A fitted model's guesses for materials that may not exist (not simulated directly)

1. titanium in P6₃/mmc, hexagonal, dilute Ga dopant: ML-r2SCAN ΔH_sol (elemental solute reference) -1.15 eV
2. Ca5 O6 V1 in P2/m, monoclinic: ML-r2SCAN+U bulk modulus B_0 125 GPa